Ni2Al2O7 [C2/m] by ML-r²SCAN => hole mass 3.9 m_e
BaInGaF6 [P3m1] by ML-r²SCAN => hole mass 3.2 m_e
KTaPoS4 [C2/c] by ML-r²SCAN+rVV10 => hole mass 1.06 m_e
C6H6N4S2 [P2_1/c] by ML-r²SCAN+rVV10 => hole mass 5.1 m_e
KGa3Cr2O8(OH)6 [R-3m] by ML-r²SCAN => hole mass 2.56 m_e
CsCl2Br [Pnma] by ML-r²SCAN+rVV10 => hole mass 4.0 m_e
Na3Ca2PaO6 [C2/m] by ML-r²SCAN => hole mass 4.6 m_e
K4NaCaNi6O12 [P1] by ML-r²SCAN+U => hole mass 13.8 m_e
RbTbZnTe3 [Cmcm] by ML-r²SCAN+rVV10 => hole mass 0.43 m_e
Sr5Nb4O15 [P-3m1] by ML-r²SCAN => hole mass 3.4 m_e
Cd15Pb5Br16Cl24 [P2/m] by ML-r²SCAN+rVV10 => hole mass 1.99 m_e
Bi2PCl6F3 [C2/c] by ML-r²SCAN+rVV10 => hole mass 2.47 m_e
Na3Li4V3Ag2O12 [P21/m] by ML-r²SCAN+U => hole mass 5.4 m_e
Si2AgAuS4 [Fdd2] by ML-r²SCAN+rVV10 => hole mass 1.54 m_e
NdScSe3 [Pmn2_1] by ML-r²SCAN+rVV10 => hole mass 0.51 m_e
MgCu9Se4O15F6 [C2/m] by ML-r²SCAN => hole mass 7.6 m_e
TiZn9Co2Ge2O17 [R3m] by ML-r²SCAN+U => hole mass 5.9 m_e
RbLiBr2 [Cmcm] by ML-r²SCAN+rVV10 => hole mass 2.25 m_e
NaAg2SbCl6 [R-3] by ML-r²SCAN+rVV10 => hole mass 3.5 m_e
CdSb4PbXe6F36 [Pnma] by ML-r²SCAN+rVV10 => hole mass 12.8 m_e
Ti7GeO16 [Pc] by ML-r²SCAN => hole mass 3.4 m_e
Rb2BrF [P4/nmm] by ML-r²SCAN+rVV10 => hole mass 4.9 m_e
CuGaSi2As4 [I-4] by ML-r²SCAN+rVV10 => hole mass 0.37 m_e
C12H10N4Mo2 [P2_1/c] by ML-r²SCAN+rVV10 => hole mass 5.7 m_e